Machine-learning estimates, not calculations

| formula | space group | system | method | result |
|---|---|---|---|---|
| β-Ga2O3 | C2/m, No. 12 | substitutional Zn impurity at the Ga site paired with a substitutional In impurity at the Ga site | ML-HSE06 | association energy (neutral pair from neutral constituents, positive = bound) 0.03 eV |
| ordered Hf0.5Zr0.5O2 | Pc, No. 7 | Zr on the Hf site paired with a substitutional Sr impurity at the Hf site, long-range-ordered alloy | ML-HSE06 | association energy ((Sr(Hf)-Zr(Hf))•• from Sr(Hf)•• + Zr(Hf)×, positive = bound) 0.02 eV |
| zincite (ZnO) | - | Na interstitial paired with a substitutional Cu impurity at the Zn site | ML-HSE06 | association energy ((Cu(Zn)-Na(i))× from Cu(Zn)× + Na(i)• + e⁻, positive = bound) 0.85 eV |
| 3C-SiC | F-43m, No. 216 | substitutional N impurity at the Si site paired with a substitutional Au impurity at the C site | ML-estimated HSE06 | association energy ((Au(C)-N(Si))′ from Au(C)′′ + N(Si)•, positive = bound) 3.23 eV |
| bixbyite In2O3 | Ia-3, No. 206 | substitutional Na impurity at the In site paired with a substitutional Cd impurity at the In site | estimated HSE06 | association energy (Fermi level at the host's own trapped hole's level, positive = bound) 0.87 eV |
| zinc-blende CdTe | F-43m | Sn on Cd's site next to interstitial Be | ML-HSE06 | association energy (EF = Ev + Eg/2, positive = bound) 0.13 eV |
| wurtzite GaN | - | substitutional Se impurity at the N site paired with a substitutional Nb impurity at the Ga site | ML-estimated HSE06 | association energy ((Nb(Ga)-Se(N))••• from Nb(Ga)•• + Se(N)•, positive = bound) -1.06 eV |
| monoclinic HfO2 | P21/c | Lu on Hf's site next to P on Hf's site | ML-predicted HSE06 | association energy ((Lu(Hf)-P(Hf))′′ from Lu(Hf)′ + P(Hf)′, positive = bound) 0.04 eV |
| Si-I | - | monovacancy paired with substitutional Ag | surrogate HSE06 | association energy (p-type limit, EF = Ev, positive = bound) 2.77 eV |
| alpha-Al2O3 | R-3c, No. 167 | substitutional Sn impurity at the Al site paired with a substitutional N impurity at the O site | ML-predicted HSE06 | association energy (neutral pair from neutral constituents, positive = bound) 4.26 eV |
| zinc-blende BAs | - | substitutional Se impurity at the As site paired with a substitutional Mg impurity at the B site | ML-predicted HSE06 | association energy (neutral pair from neutral constituents, positive = bound) 2.94 eV |
| wurtzite AlN | P63mc, No. 186 | substitutional Sc impurity at the Al site paired with a substitutional Na impurity at the Al site | surrogate HSE06 | association energy (p-type limit, EF = Ev, positive = bound) 0.05 eV |
| hexagonal La2O3 | P-3m1 | C on La's site next to Hf on La's site | ML-HSE06 | association energy (neutral pair from neutral constituents, positive = bound) 2.34 eV |
| C | Fd-3m, No. 227 | substitutional I paired with substitutional B | ML-predicted HSE06 | association energy ((B(C)-I(C))• from B(C)′ + I(C)••, positive = bound) 3.09 eV |
| 2H-MoS2 | P63/mmc, No. 194 | substitutional Se impurity at the S site paired with a substitutional Li impurity at the Mo site | ML-predicted HSE06 | association energy (p-type limit, EF = Ev, positive = bound) 0.33 eV |
| β-Si3N4 | - | substitutional S impurity at the N site paired with a substitutional P impurity at the Si site | ML-predicted HSE06 | association energy ((P(Si)-S(N))′′′′ from P(Si)′′′ + S(N)′, positive = bound) 1.42 eV |
| 3C-GaP | - | Fe interstitial paired with a missing Ga atom | ML-predicted HSE06 | association energy (neutral pair from neutral constituents, positive = bound) 2.15 eV |
| InGaZnO4 | P2/m, No. 10 | substitutional Ti impurity at the In site paired with a substitutional Hf impurity at the In site, long-range-ordered alloy | ML-estimated HSE06 | association energy (p-type limit, EF = Ev, positive = bound) -0.12 eV |
| BN | F-43m, No. 216 | Ni interstitial paired with a substitutional C impurity at the B site | ML-predicted HSE06 | association energy ((C(B)-Ni(i))× from C(B)× + Ni(i)×, positive = bound) 2.01 eV |
| wurtzite BeO | - | Cl interstitial paired with a substitutional S impurity at the O site | ML-HSE06 | association energy (n-type limit, EF = Ec, positive = bound) 0.57 eV |
| bixbyite Sc2O3 | - | interstitial Sc paired with a missing O atom | estimated HSE06 | association energy (neutral pair from neutral constituents, positive = bound) 1.64 eV |
| m-ZrO2 | - | missing Zr atom paired with a missing O atom | ML-predicted HSE06 | association energy ((v(O)-v(Zr))′′′ from v(O)• + v(Zr)′′′′, positive = bound) 1.76 eV |
| rhombohedral LaAlO3 | R-3c | C on O's site next to Ti on La's site | surrogate HSE06 | association energy (neutral pair from neutral constituents, positive = bound) 1.47 eV |